{"compound": "sodium iron hydride Na3FeH7", "space_group": "#136", "method": "ML-r2SCAN meta-GGA", "m_e* [m_0]": 1.09}
{"compound": "amorphous SnO2-SiO2-WO3 (molar ratio 58:26:16)", "method": "ML-r2SCAN with HSE06's shift", "remark": "a learned potential made the glass; this method failed a lab check", "predicted Tauc gap energy E_T [eV]": 3.65}
{"compound": "intermetallic PdAg2", "space_group": "#71", "method": "ML-r2SCAN meta-GGA", "plasma energy ħω_p [eV]": 6.87}
{"compound": "Al-doped W at 500 K", "method": "ML-r2SCAN meta-GGA", "ΔG_seg at grain boundaries [eV]": -0.57}
{"compound": "amorphous Te29Sn28Se23Sb20", "method": "ML-r2SCAN+rVV10", "remark": "a learned potential made the glass", "elastic modulus (E) [GPa]": 24.4}
{"compound": "6H-SiC(000-1)/Ni5Ga3 interface", "method": "ML-r2SCAN with HSE06 band edges", "remark": "this method failed a lab check", "n-type Schottky barrier height [eV]": 1.02}
{"compound": "Sc6C2In3", "space_group": "#139", "method": "ML-r2SCAN+rVV10", "shear modulus G [GPa]": 57}
{"compound": "interface of In0.5625Ga0.4375As with In0.25Al0.75As0.375Sb0.625, strained to GaSb (110)", "method": "ML-HSE06 + spin-orbit coupling", "remark": "this method failed a lab check", "band offset VBM(In0.5625Ga0.4375As) − VBM(In0.25Al0.75As0.375Sb0.625) [eV]": -0.02}
{"compound": "Ba5S4Se", "space_group": "I4/mmm", "method": "ML-r2SCAN+rVV10", "m_e* [m_0]": 0.45}
{"compound": "CaZn3S4", "space_group": "P-43m", "system": "S vacancy", "method": "ML-DD-RSH-CAM", "remark": "further charges may be stable", "charge-state transition level (0/-) referenced to the VBM [eV]": 3.73}
{"compound": "InAlAs2(110)/VPt interface", "method": "ML-r2SCAN meta-GGA", "interfacial energy σ [J m⁻²]": 0.83}
{"compound": "amorphous Pb45S23As17Se15", "method": "ML-r2SCAN+rVV10", "remark": "a learned potential made the glass", "elastic modulus (E) [GPa]": 25.3}
{"compound": "titanium niobium indium sulfide TiNbInS5", "space_group": "#143", "method": "ML-r2SCAN+rVV10", "formation energy [eV/atom]": -1.15}
{"compound": "Be0.7Ge0.3O1.5–4H-SiC interface", "method": "ML-r2SCAN with hybrid band edges", "remark": "a learned potential made the glass; this method failed a lab check", "conduction band discontinuity (Be0.7Ge0.3O1.5 relative to 4H-SiC) [eV]": 0.90}
{"compound": "(013) intermetallic Er2RhCo2Be surface", "space_group": "#70", "method": "ML-r2SCAN+rVV10", "E_surf [J m⁻²]": 1.92}
{"compound": "Na-doped Ag at 800 K", "method": "ML-r2SCAN meta-GGA", "ΔG_seg at grain boundaries [eV]": -0.24}
{"compound": "Sn4GeSe5", "space_group": "I4", "method": "ML-r2SCAN+rVV10", "hole effective mass m_h* [m_0]": 0.144}
{"compound": "Y2FeMo5PPd6", "space_group": "#148", "method": "ML-r2SCAN meta-GGA", "formation energy [eV/atom]": -0.33}
{"compound": "amorphous La2O3-Nb2O5 (molar ratio 92:8)", "method": "ML-r2SCAN+rVV10", "remark": "a learned potential made the glass", "formation energy per atom [eV/atom]": -3.63}
{"compound": "Ag2Cr2O7 (disilver dichromate)", "space_group": "#2", "system": "(011) slab, from the bulk band edges", "method": "ML-r2SCAN meta-GGA", "valence band maximum below the vacuum level [eV]": 6.96}
{"compound": "Rb2GeS3", "space_group": "P21/c", "method": "ML-r2SCAN meta-GGA", "remark": "without LO-TO splitting", "highest phonon wavenumber at q = 0 (without LO–TO splitting) [cm-1]": 439}
{"compound": "yttrium scandium molybdenum nitride YSc7Mo2N2", "space_group": "#164", "method": "ML-r2SCAN meta-GGA", "formation energy [eV/atom]": -0.67}
{"compound": "mercury zinc selenide HgZnSe2", "space_group": "#91", "method": "ML-r2SCAN meta-GGA", "hole effective mass m_h* [m_0]": 0.75}
{"compound": "interface of β-AlIn0.25Ga0.75O3 with β-Al0.25In0.25Ga1.5O3, strained to β-In0.25Ga1.75O3 (010)", "method": "an ML model of a dielectric-dependent hybrid + spin-orbit coupling", "remark": "this method failed a lab check", "band offset CBM(β-Al0.25In0.25Ga1.5O3) − CBM(β-AlIn0.25Ga0.75O3) [eV]": -0.60}